Estimates, from a fitted model

Columns: ML-estimated thermal conductivity [W/(m K)]; ML-estimated temperature of fusion [K]; ML-estimated Debye temperature θ_D [kelvin]
MoVP: 15.7 2223 530
GdMg2Bi2 (space group P-3m1): 4.34 1301 210
Hf2Ge3: 8.5 1696 340
BrCl5: 0.97 189 140
PrYO3: 2.38 2425 440
Tl3SbO3 (space group R3m, no. 160): 0.82 763 140
Ce3Zn2As6: 1.64 1613 270
SmNiPt: 15.4 1752 250
Hg3Au2O6: 2.60 895 160
Tb3Zn2Sn2P7: 2.24 1431 320
Co2Cu: 99 1453 410
Sc0.63Yb1.37Si2O7: 3.98 2143 530
LiY0.65Lu0.35F4: 4.31 1128 400
Ca4ErIn3S10: 1.13 1411 270
PI3O: 0.80 429 120
TlN5O8: 1.30 383 200
NiZrO3: 6.0 2290 560
CdSrS2: 1.76 1551 270
Ce0.99Nd0.01VO4: 3.54 2029 400
NiSnSb: 32.3 1046 270
Sc0.97Yb0.03BO3 (space group R-3c, no. 167): 19.9 1924 700
TbLiSe2 (space group Pna21): 2.07 1633 250
Ca2.958Mn0.0028Ni0.0002Fe0.099Al1.94Si3O12: 7.2 1937 820
Nb2PdSe6: 5.5 1419 200